Neural-network predictions (not first-principles results).

[ML-HSE06] TbNiBi (F-43m): electronic permittivity = 18
[ML-r2SCAN] FeCo3Sb12 (R-3): plasma frequency = 1.2 eV
[ML-r2SCAN] HgBe3O4 (Cm): predicted band gap = 1.5 eV
[ML-r2SCAN+rVV10 with HSE06 band edges] TiSe2 contact to 1L-PtSe2 (remark: this method failed a lab check): electron barrier = 1.2 eV
[ML-r2SCAN+rVV10] CrSb14Te9 (C2/m): bulk modulus = 35 GPa
[ML-HSE06] Nd4TeWO12 (C2221), Nd vacancy (remark: further charges may be stable; 4f levels left out): transition level above valence band (+1/0) = 1.3 eV
[ML-r2SCAN] CaMg3Au2 (Pmc21): predicted band gap = 0.0 eV
[ML-HSEsol] Ag8Be16Ga7AlTe32 (I-42m): predicted band gap = 1.9 eV